Calculated results with some random noise added

| Formula | Case | Theory | Remark | E_b (isolated defects minus complex) for neutral defects [eV] |
|---|---|---|---|---|
| monoclinic HfO2 | Lu_Hf-S_O | approximate HSE | a level of Lu_Hf–S_O may be missing | 1.7 |